# A fitted model's guesses for known or invented materials

ML-RPBE run on CoRhAgRu2 (105) [I4mm] finished: adsorption energy of CO by RPBE = -1.60 eV
ML-r2SCAN run on BaPd5In3 (001) [Cmcm] finished: adsorption energy of Cl by r2SCAN = -2.08 eV
ML-BEEF-vdW, on RPBE's structures run on CaAu4As (110) [F-43m] finished: adsorption energy of H by BEEF-vdW = -0.17 eV
ML-RPBE run on Na21Ti7Te21As2Se3 (011) [P-1] finished: adsorption energy of CH3 by RPBE = 0.79 eV
ML-RPBE run on NiCuBe2 (110) [Fm-3m] finished: adsorption energy of O by RPBE = -1.10 eV
an ML model of the study of adsorption in HSE06+D4 (starting from r²SCAN's structures) run on MoTi3N4 [Cmmm], (201) surface finished: adsorption energy of OH by HSE06+D4 = -1.16 eV
ML-r2SCAN run on CaAuAl3 [I4mm], (105) surface finished: adsorption energy of OOH by r2SCAN = 1.82 eV
ML-RPBE run on CoSnC2 [I4mm], (100) surface finished: adsorption energy of OH by RPBE = -0.09 eV
ML-RPBE run on YSc2InN (103) [P4/mmm] finished: adsorption energy of C by RPBE = 1.29 eV
ML-RPBE run on V3Ta4Ge (0001) [R-3m] finished: adsorption energy of H by RPBE = -0.82 eV
ML-RPBE run on MnCo2Si2Ni10Se8 [P3m1], (10-11) surface finished: adsorption energy of OH by RPBE = -0.02 eV
an ML model of the study of adsorption in HSE06 (starting from r²SCAN+rVV10's structures) run on Er3Ag4Si4 (105) [Immm] finished: adsorption energy of O by HSE06 = -1.75 eV
ML-RPBE run on Sc6Ni5Rh (100) [Cmmm] finished: adsorption energy of COOH by RPBE = -1.91 eV
ML-RPBE run on V2NiSb3 (100) [P-4m2] finished: adsorption energy of C by RPBE = 2.44 eV
an ML model of the study of adsorption in HSE06 (starting from r²SCAN's structures) run on NaCa4CoF12 (001) [P2_12_12] finished: adsorption energy of CO by HSE06 = -0.41 eV
an ML model of the study of adsorption in HSE06 (starting from r²SCAN+rVV10's structures) run on Mg19GeSe6S14 (110) [I4/m] finished: adsorption energy of S by HSE06 = 0.17 eV
ML-r2SCAN run on Al9Cr9GaB11 [P4/mmm], (111) surface finished: adsorption energy of N by r2SCAN = -1.58 eV
ML-RPBE run on Mn4GeAs3 [Pm], (101) surface finished: adsorption energy of OH by RPBE = -0.39 eV
ML-r2SCAN run on V5S8 (201) [C2/m] finished: adsorption energy of S by r2SCAN = 0.07 eV
an ML model of the study of adsorption in HSE06+D4 (starting from r²SCAN's structures) run on Nb4As3Te5 (001) [P2_1] finished: adsorption energy of NH3 by HSE06+D4 = -1.02 eV
an ML model of the study of adsorption in HSE06+D4 (starting from r²SCAN+rVV10's structures) run on Sc3MnGaSe7 (10-10) [P6_3] finished: adsorption energy of CO by HSE06+D4 = -0.69 eV
ML-r2SCAN run on Ag16Mg7TeO32 (103) [I-4] finished: adsorption energy of F by r2SCAN = 0.21 eV
ML-r2SCAN run on La2O3 (10-10) [P-3m1] finished: adsorption energy of H by r2SCAN = 0.46 eV
an ML model of the study of adsorption in HSE06 (starting from r²SCAN's structures) run on W15Mo16Cr (111) [F-43m] finished: adsorption energy of H2O by HSE06 = -0.75 eV
an ML model of the study of adsorption in HSE06+D4 (starting from r²SCAN's structures) run on ThMg2Zr [Pmma], (001) surface finished: adsorption energy of S by HSE06+D4 = -3.08 eV
an ML model of the study of adsorption in HSE06 (starting from r²SCAN's structures) run on Tb2Os3Zn (01-12) [R-3m] finished: adsorption energy of CO by HSE06 = -3.06 eV
ML-RPBE run on UScPo3 (010) [Cmcm] finished: adsorption energy of S by RPBE = -1.00 eV
an ML model of the study of adsorption in HSE06 (starting from r²SCAN's structures) run on Rh2HfAs (112) [I4/mmm] finished: adsorption energy of S by HSE06 = -1.68 eV
ML-RPBE run on Ir5Mn7 [R-3m], (0001) surface finished: adsorption energy of O by RPBE = -0.05 eV
ML-r2SCAN run on Cs3Na2Th2ScP2S12 [P-1], (011) surface finished: adsorption energy of F by r2SCAN = -0.67 eV
ML-RPBE run on LaNiGa (210) [Pnma] finished: adsorption energy of Cl by RPBE = -2.12 eV
ML-RPBE run on MoCo2Ga4 (150) [Immm] finished: adsorption energy of H by RPBE = -0.35 eV